Output of a DFT surrogate for materials that may not exist.

tetragonal PdHg (101) on a tetragonal CdGeAs2 (110) substrate
functional: ML-r2SCAN+rVV10 with HSE06 band edges
remark: this method failed a lab check
n-type Schottky barrier: 0.00 eV

Al–La–Zr–O glass (19.2 at.% Al, 15.7 at.% La, 4.3 at.% Zr and 60.9 at.% O)
functional: ML-r2SCAN with HSE06's shift
remark: a learned potential made the glass; this method failed a lab check
estimated optical band gap Eg from the Tauc plot: 5.62 eV